Sr3Al10Cd2O20 in No. 62, (100) surface plane by ML-r2SCAN => surface energy 1.40 J/m2
NbMnFe in No. 74 by ML-r2SCAN => plasma frequency 2.85 eV
Al2SiO5(101) (andalusite type)/Sn(100) interface by ML-r2SCAN+rVV10 with HSE06 band edges => electron barrier 2.74 eV
LiB13C2 in Imma, Cl on C's site by ML-r2SCAN with HSE06 band edges (remark: further charges may be stable) => transition level above valence band (0/-1) 1.93 eV
Ti2Pd deposited on CdTe(110) by ML-r2SCAN => interface energy 0.56 J/m²
Zn2Tc5B4 in No. 69 by ML-r2SCAN => phonon-limited resistivity at 300 K 80 μΩ cm
CsAgTcCl6 in C2 by ML-HSE06 => estimated band gap 2.47 eV
amorphous Sn12.5Ge9.8Zr8Zn4.5O65.2 by ML-r2SCAN (remark: a learned potential made the glass) => static dielectric constant 14.1
Ag6BeO4 in No. 15 by ML-r2SCAN, quasi-harmonic to first order => mean linear thermal expansion at 300 K by r2SCAN 9.7 10⁻⁶/K
SiO2/HfO2 (amorphous, oxide dipole layer with B/Lu = 50/50) by ML-r2SCAN (remark: a learned potential made the glass; this method failed a lab check; the HfO2 is largely crystalline) => threshold shift -0.186 V
amorphous Zn55Ta45 oxide by ML-r2SCAN (remark: a learned potential made the glass) => static dielectric constant 16.8
In2SnS4 in No. 12 by ML-r2SCAN => hole mass 0.38 m_e
Cs8ZnTl10 in No. 126 by ML-r2SCAN => estimated band gap 0.24 eV
Cd0.25Mg0.75Se0.6875Te0.3125/Zn0.125Cd0.8125Mg0.0625Se on GaSb(110) by ML-HSE06 + SOC (remark: this method failed a lab check) => hole barrier from the first layer into the second 0.00 eV
a-ZrO2 with an IrSi metal gate, interfacial oxygen 2 nm⁻² by ML-r2SCAN (remark: a learned potential made the glass; this method failed a lab check) => effective work function 4.31 eV
Si3N4 in No. 176, Tl incorporated on the Si sublattice by an ML model of the study of a defect (r2SCAN, against HSE06's band edges, with one trapped carrier's self-interaction removed) (remark: further charges may be stable) => defect's formation energy in mid-gap, under the growth that favours it 4.94 eV
Ti2(SN2)N2 in No. 164 by ML-r2SCAN+rVV10 => estimated band gap 0.00 eV
Hf3NiPtAuAl3 in No. 174 by ML-r2SCAN => shear modulus 79 GPa
La2Ni3SnGe4 in No. 115 by ML-HSE06 => estimated band gap 0.00 eV
a-B0.7La0.3O1.5/GaP by ML-r2SCAN with hybrid band edges (remark: a learned potential made the glass; this method failed a lab check) => electron barrier 2.66 eV
Mg2Ta2BC2 in No. 38 by ML-r2SCAN => mean linear thermal expansion at 300 K 7.3 ppm/K
Ba3Cu4P4 in No. 12, (601) surface plane by ML-RPBE => adsorption energy of N by RPBE 0.48 eV
Bi2Mn3InN11 in Pn-3, (100) surface by ML-r2SCAN => surface energy 0.57 J/m2
SrGa3TePtO10 in No. 2 by ML-HSE06 => estimated band gap 1.89 eV
LaGa2(0001) (P6/mmm)/Dy2O3(110) (Ia-3) by ML-r2SCAN+rVV10 (remark: this method failed a lab check) => work of separation 1.47 J/m²
TaW2C2N in No. 38 by ML-r2SCAN => estimated band gap 0.00 eV
In0.6875Ga0.3125As0.5625Sb0.4375/In0.875Ga0.125As heterojunction, (001) orientation, at the in-plane lattice constant of InP by ML-HSE06 + SOC (remark: this method failed a lab check) => electron barrier from the first layer into the second -0.32 eV
a-ZrO2 with a crystalline WNb metal gate, interfacial oxygen 4.5 nm⁻² by ML-r2SCAN (remark: a learned potential made the glass) => unrelaxed work of separation 3.46 J/m²
Hf6AuIn in P-31m by ML-r2SCAN => energy of formation -0.21 eV/atom
BaMgF4 in No. 36, Ba vacancy diffusion, ion charge: 2, path: the easiest by ML-r2SCAN+U on a learned potential's paths => migration barrier 1.89 eV
SrAg4Ga in No. 65 by ML-r2SCAN => shear modulus 26.2 GPa
GeRuO3 in No. 14 by ML-r2SCAN => energy of formation -1.27 eV/atom